CdAl2Te3S (R3m) by ML-r²SCAN → energy of cohesion 3.2 eV/atom